Sr2La3Be5Zn5Ru5 (space group P-6m2), neutral Be vacancy, Be-rich
functional: ML-r2SCAN
formation energy: 1.30 eV

AgMg(110) deposited on Mo-terminated MoB2(0001)
functional: ML-r2SCAN+rVV10
remark: this method failed a lab check
work of separation: 3.07 J/m²

trigonal Y2H2Br3Cl (space group P3m1, No. 156)
functional: ML-HSE06
estimated band gap: 4.80 eV

Xe(110) [Fm-3m]/In4Sn3O12(001) [P-1] heterointerface
functional: ML-r2SCAN+rVV10 with HSE06 band edges
valence offset (film less substrate): -0.09 eV

ZnTe(001) covered by ScGa2
functional: ML-r2SCAN with HSE06 band edges
remark: this method failed a lab check
electron barrier: 1.04 eV

Mn5Fe2S8 (space group P2), Te on S's site, in the growth that favours it most
functional: ML-r2SCAN with HSE06 band edges
remark: further charges may be stable
formation energy with Fermi level in mid gap: 0.32 eV

orthorhombic Sr2PbWO6 (space group Cmc2_1, No. 36)
functional: ML-r2SCAN
shear modulus: 24.7 GPa

Pd(111) deposited on CaO(001)
functional: ML-r2SCAN+rVV10
remark: this method failed a lab check
work of separation: 1.13 J/m²